Machine-learning estimates, not calculations

At the estimated r2SCAN+rVV10 level, a tetragonal AgIn5Se8(001)/trigonal Te(10-10) stack shows an interfacial work of separation of 0.26 J m-2.